Crystal, Space group, Theory, Estimated onset above band gap [eV]
AmCeO5, P321, ML-r2SCAN shifted to the HSE06 gap, 0.115
Mg5Mn2O8, Immm, ML-r2SCAN+U shifted to the HSE06 gap, 0.264
FeRu2SnO6, P1, ML-r2SCAN+U shifted to the HSE06 gap, 0.088
C16H12F3SbP4, P-1, ML-r2SCAN+rVV10 shifted to the HSE06 gap, 0.066
Rh2UO6, P42/mnm, ML-r2SCAN shifted to the HSE06 gap, 0.168
FeNb2O7, Pmna, ML-r2SCAN+U shifted to the HSE06 gap, 0.182
Sc3Si2O6I5, C2/m, ML-r2SCAN shifted to the HSE06 gap, 0.292
Sc2H2Br3I, P3m1, ML-r2SCAN+rVV10 shifted to the HSE06 gap, 0.211